Surrogate-model predictions

Q: What does estimated HSE06 give for Cu on Mo's site next to Hf on Mo's site in 2H-MoS2 (P63/mmc)?
A: The fixed-charge binding energy (q = -1) is 0.73 eV.

Q: What does estimated HSE06 give for Be on B's site next to Br on N's site in cubic BN?
A: The pair binding energy (Be_B(-1) + Br_N(0) → Be_B–Br_N(-1)) is 0.77 eV.

Q: What does ML-HSE06 give for the Hf-on-Zr substitution and a single P atom replacing O side by side in monoclinic ZrO2 (P21/c)?
A: The binding energy (attraction positive) for Hf_Zr(0) + P_O(+3) → Hf_Zr–P_O(+3) is 0.1 eV.

Task: estimate the ML-estimated HSE06 result for a Mg_Hf substitution next to Re on the Hf site in monoclinic HfO2.
Answer: complex binding energy for total charge -1 0.63 eV